Estimates, from a fitted model

Columns: ML-estimated band gap [electron volts]; ML-estimated Debye temperature θ_D [K]
Ca17Y16Zn8Pt4O57 = 3.1 446
Na3Ga3Ge7S20 = 3.2 260
BaAl3Fe3Se9 = 1.2 222
NiC2(SeN)2 = 2.2 215
Ba6TeSe5 = 3.2 198
Gd0.02La0.98YO3 = 5.8 443
HgCu2SiTe4 = 0.8 194
Fe(IO3)2 = 2.3 261
SrAg2S4Sn = 1.6 196
Li3Cd3Si2P3S16 = 3.3 282
LiCu3LaTe4 = 0.9 209
Mn4Te3O = 1.7 182
SiHg4Te6 = 0.70 132
Ba5Ir2Cl2O9 = 0.9 253
Bi1.06Sb0.94Se2.73S0.27 = 0.8 171
Rb4Co3Se14 = 1.3 157